Estimates for ideal, clean interfaces

Compound	Method	Remark	Work of separation [J/m²]
K2S(110) with a Bi2Ir2O7(110) overlayer	surrogate r²SCAN+rVV10	this method failed a lab check: work of separation	1.19
K3As(0001) with a BaF2(111) overlayer	surrogate r²SCAN+rVV10	-	0.3
Hf5Al3N(10-11) with a CuAl2(101) overlayer	surrogate r²SCAN+rVV10	-	3.2
PdHg(101) with a Ni3C(01-12) overlayer	surrogate r²SCAN+rVV10	-	3.01
Zn3Mo2O9(001) with a TeO2(110) overlayer	surrogate r²SCAN+rVV10	-	0.95
MgS(100) with an Ir2Si(100) overlayer	surrogate r²SCAN+rVV10	this method failed a lab check: work of separation	1.53
Mg3Sb2(0001) with a BeTe(111)B overlayer	surrogate r²SCAN+rVV10	-	0.9
Cmcm YGe3(001) on Cmcm CaTi2O4(010)	surrogate r²SCAN+rVV10	-	1.67
P4/mmm CoPt(101) on I41md TaP(103)	surrogate r²SCAN+rVV10	-	3.13
Immm Nb3B4(001) on Pm-3m Ni3Si(110)	surrogate r²SCAN+rVV10	-	5.66
BaMoO4(001) with an YMg(100) overlayer	surrogate r²SCAN+rVV10	this method failed a lab check: work of separation	2.53
CuGaSe2(101) with a Nb2GaC(0001) overlayer	surrogate r²SCAN+rVV10	this method failed a lab check: work of separation	2.87
Au(100) with a MoC(11-20) overlayer	surrogate r²SCAN+rVV10	-	2.96
P63/mmc Ti3AlC2(0001) on P63/mmc CaIn2P2(0001)	surrogate r²SCAN+rVV10	this method failed a lab check: work of separation	2.82
Zr(0001) with an Au(110) overlayer	surrogate r²SCAN+rVV10	-	3.98
BaMg2As2(10-11) with an IrSi(011) overlayer	surrogate r²SCAN+rVV10	this method failed a lab check: work of separation	1.51
Fm-3m Ag(110) on C2/m BiSe2(10-1)	surrogate r²SCAN+rVV10	this method failed a lab check: work of separation	1.21
TiSi(210) with a MoB(001) overlayer	surrogate r²SCAN+rVV10	-	3.63
monoclinic MoO2(10-1) with a PtCoO2(0001) overlayer	surrogate r²SCAN+rVV10	-	3.63
Al(111) with a VB(111) overlayer	surrogate r²SCAN+rVV10	-	3.21
ZrRu(100) with a TmIn3(110) overlayer	surrogate r²SCAN+rVV10	-	3.57
K2O(111) with an InSe(0001) [P63/mmc] overlayer	surrogate r²SCAN+rVV10	-	0.27
ZnTiO3(10−14) covered by Zr(0001)	surrogate r²SCAN+rVV10	this method failed a lab check: a work of adhesion's change between two substrates	3.15
MoO2(−101) covered by Hf(0001)	surrogate r²SCAN+rVV10	this method has passed no lab check, and failed one on pairs that react	4.05
Pm-3m TbMg(100) on P6/mmm NbAu2(11-20)	surrogate r²SCAN+rVV10	-	3.43
R3m MoS2(0001) on R-3 MgPSe3(0001)	surrogate r²SCAN+rVV10	-	0.27
Na2O(111) with a LiZn(111) overlayer	surrogate r²SCAN+rVV10	this method failed a lab check: work of separation	0.91
LiI(110) with a NbSi2(0001) overlayer	surrogate r²SCAN+rVV10	this method failed a lab check: work of separation	0.71
Cr5B3(001) with a SrPd2(100) overlayer	surrogate r²SCAN+rVV10	-	3.38
Ni(111) with a Nb2B3(111) overlayer	surrogate r²SCAN+rVV10	-	3.91
P63/mmc Ru(0001) on Im-3m Ra(100)	surrogate r²SCAN+rVV10	-	1.72
Fm-3m Cu(110) on P42/m La2Pd2O5(100)	surrogate r²SCAN+rVV10	this method failed a lab check: work of separation	1.29